Wherever a method is named below, the value is a machine-learned estimate of what it would give, not a calculation or measurement. Some random noise has been added.

Evaluating the interface segregation energy for an interstitial Au atom at the interface of silicon(001) with an overlayer of Ta0.7Ga0.3O2.2 (remark: an idealized interface; a learned potential made the glass) with ML-predicted r2SCAN gives about -0.9 eV.
Evaluating the segregation energy per dopant atom for the manganese monosilicide (FeSi type)/germanium(001) heterointerface hosting Te on the Ge sublattice (remark: an idealized interface) with ML-predicted r2SCAN gives -2.6 eV.
Turning to one Nb atom in an interstitial position at the interface between tungsten carbide and silicon(111) (remark: an idealized interface), the ML-predicted r2SCAN interfacial segregation energy amounts to -2.9 eV.
The entry for Mg substituting for Ge where Hf2Cu meets germanium(001) (remark: an idealized interface) records the ML-predicted r2SCAN segregation energy (best interface site versus semiconductor bulk, negative values favour pile-up) as -2.5 eV.
[ML-predicted r2SCAN] The interfacial dopant segregation energy for the RhGa/silicon(111) interface with the Pt interstitial (remark: an idealized interface) is -2.0 eV.
Note that the ML-predicted r2SCAN interfacial segregation energy for an extra Pd atom between lattice sites located at the SiGe(110)/tantalum boundary (remark: an idealized interface) is -1.8 eV.
Note that the ML-predicted r2SCAN segregation energy per atom (most stable interface position minus a position inside the semiconductor) for interstitial Li at an interface site in the HfRu/silicon(001) stack (remark: an idealized interface) is -0.8 eV.
For the solute segregation energy (energy with the dopant at its preferred interface site less that with it in the semiconductor) for the Mg_Si substitutional defect at the interface between strontium (fcc) and silicon(001) (remark: an idealized interface), the ML-predicted r2SCAN value is about -2.42 eV.
We consider a substitutional Sb atom at the plane of contact between Mo3Ge and silicon(110) (remark: an idealized interface), for which the ML-predicted r2SCAN bulk-to-interface segregation energy is -1.0 eV.
Result for interstitial F at the lanthanum monoselenide (relaxed from COD 1539378)/silicon(111) interface (remark: an idealized interface), ML-predicted r2SCAN level, dopant segregation energy (positive if the dopant prefers the semiconductor interior to every interface site): -3.44 eV.
The ML-predicted r2SCAN value of the interfacial dopant segregation energy for a single Ag interstitial located at the silicon(110)/antimony boundary (remark: an idealized interface) is about -2.10 eV.
For a system consisting of Te substituting for Si placed at the nickel disilicide-on-silicon(110) interface (remark: an idealized interface), the ML-predicted r2SCAN dopant segregation energy is -1.32 eV.
For a system consisting of the As_Si substitutional defect placed at the Hf5Sn3-on-SiGe(001) interface (remark: an idealized interface), the ML-predicted r2SCAN solute segregation energy (energy with the dopant at its preferred interface site less that with it in the semiconductor) is about -1.34 eV.
What does ML-predicted r2SCAN give for the segregation energy (minimum dopant energy over interface sites minus its energy within the semiconductor) of Be at a site normally held by Si sitting between the HfMo2 film and the silicon(001) surface (remark: an idealized interface)? about -1.8 eV.
Note that the ML-predicted r2SCAN interfacial segregation energy for the zirconium digermanide/germanium(111) heterointerface hosting substitutional Sb on the Ge site (remark: an idealized interface) is -1.5 eV.
